Approximate values from a learned model for known or invented materials

Formula & Theory & Remark & Electron barrier [eV] \\
\hline
fcc Au(111)/hexagonal AlN(11-20), coincidence cell 2 & ML-r2SCAN+rVV10 with HSE06 band edges & this method failed a lab check & 3.15 \\
orthorhombic Ru5Si3(010)/monoclinic Ga2S3(010) & ML-r2SCAN+rVV10 with HSE06 band edges & this method failed a lab check & 1.40 \\
fcc Pd(110)/chalcopyrite AgAlTe2(110) & ML-r2SCAN+rVV10 with HSE06 band edges & this method failed a lab check & 1.20 \\
C15 ScNi2(100)/tetragonal MgAs4(101) & ML-r2SCAN+rVV10 with HSE06 band edges & this method failed a lab check & 0.62 \\